A fitted model's guesses for real and hypothetical materials (not calculations)

Calculations on the interface between Al(001) and B-terminated ReB2(0001) with ML-r2SCAN+rVV10 (remark: this method failed a lab check) yield a work of adhesion (capped at twice the metal surface energy) of 2.3 J/m2. Calculations on Mo5PdC4 in C2/m with ML-DFT-r2SCAN yield a product of resistivity and electron mean free path along the least favourable axis of 26 ×10⁻¹⁶ Ω m². Calculations on P-42m AgIn5Se8(001) on Fd-3m Ge(100), fit 2 with ML-r2SCAN+rVV10 with HSE06 band edges yield a conduction-band offset (AgIn5Se8 minus Ge) of -0.7 eV. Calculations on an O vacancy defect in RbH3P2O6 in P-1 with ML-DD-RSH-CAM (remark: further charges may be stable) yield a (1-/0) CTL below the CBM of 2.1 eV. With ML-r2SCAN and r2SCAN+rVV10, we obtain for C5H8N4O3 in P1 a clamped-ion polarisability of 16 Å³ per formula unit. Calculations on Cu2GaZn6Te in Pmmm with ML-DFT-r2SCAN yield an Im ε_inter at ħω = 1 eV of 43. With ML-DFT-r2SCAN, we obtain for the (001) surface of Ag4Mo2O9 in P-1 an average surface stress (fxx + fyy)/2 (positive in tension) of 0.0 N/m. With ML-r2SCAN + SOC, we obtain for Tl4In4I4BrCl3 in R3m a linear spin-splitting coefficient for holes of 0.168 eV Å. With ML-DFT-r2SCAN, we obtain for Mn2TlO4 in P-1 a MFA critical temperature Tc of 259 K. With ML-DFT-r2SCAN, we obtain for Ag4RhPd5 in P4/mmm an intensity reflection coefficient at 550 nm of 63 %. With ML-r2SCAN+rVV10, we obtain for a neutral Ac vacancy defect in Al6LuAc2Se2S in R-3m a change in total cell magnetization due to one vacancy of 0.00 μB. Calculations on Zr3CoBa8Ge8O32 in P4 with ML-r2SCAN+U shifted to the HSE06 gap yield a direct optical absorption coefficient α at λ = 589 nm of 0 per μm. With ML-DFT-r2SCAN, we obtain for W3Pt8Cu4Ta3Y6 in R3m a solar absorptance of an opaque sample of 43 %. Calculations on Bi2SeF4 in P63/mmc with ML-r2SCAN shifted to the HSE06 gap yield a direct absorption onset at α = 1 μm⁻¹ of 3.0 eV. With ML-DFT-r2SCAN, we obtain for BiLu3N3 in C2/m a lattice vibrational free energy at 100 K of 45 meV per atom. Calculations on the interface of Si1−xGex (x = 0.3125) with Si1−xGex (x = 0.53125) grown on GaAs(001) with ML-HSE06 + SOC yield an estimated energy gap of Si0.6875Ge0.3125 of 0.8 eV. With ML-DFT-r2SCAN, we obtain for Pt2Ba2Sr in Cmc2_1 a minimum unscreened plasma energy over polarizations of 1.5 eV. With ML-DFT-r2SCAN, we obtain for Ga2InSr8 in Imm2 a product of resistivity and electron mean free path along the least favourable axis of 140 ×10⁻¹⁶ Ω m². Calculations on BaCaV3Bi5 in Cmm2 with ML-DFT-r2SCAN yield a net spin moment of 0.00 μ_B/atom. Calculations on RbCu2ICl2 in P21/m with ML-r2SCAN+rVV10 yield a mass-specific isochoric heat capacity at 298 K of 0.35 J/(g K). With ML-r2SCAN+rVV10, we obtain for amorphous Zn44Fe30Ga15Hf11 oxide (remark: a learned potential made the glass) an average number of nearest neighbors per cation of 4.7. Calculations on Ta4YC4 in I4/m with ML-DFT-r2SCAN yield an intensity reflection coefficient at 550 nm of 51 %. Calculations on HfCaH7 in P2_1/m with ML-DFT-r2SCAN yield an Im ε_inter at ħω = 3 eV of 2.5. With ML-DFT-r2SCAN, we obtain for Ir3Ni in P6_3/mmc a width of the widest forbidden frequency range between phonon bands of 0 1/cm.